Machine-learning estimates, not calculations

| Formula | Space group | System | Method | Result |
|---|---|---|---|---|
| monoclinic HfO$_2$ | P2$_1$/c, no. 14 | Fe–S defect pair (Fe$_\text{i}$–S$_\text{O}$) | ML-predicted HSE06 | E$_{bind}$ (> 0 is attractive) for (S$_\text{O}$–Fe$_\text{i}$)[+8] formed from S$_\text{O}$[+4] + Fe$_\text{i}$[+4] -2.46 eV |
| β-Ga$_2$O$_3$ | C2/m, no. 12 | vacancy–As defect pair (Vac$_\text{O}$–As$_\text{Ga}$) | surrogate HSE06 | E$_{bind}$ (> 0 is attractive) for neutral pair from neutral constituents 0.82 eV |